Values estimated by a neural network (not calculations).

Calculations on BaIr$_2$Zn$_9$ in C2/m, monoclinic with ML-DFT-r2SCAN yield a formation energy of -0.26 eV per atom.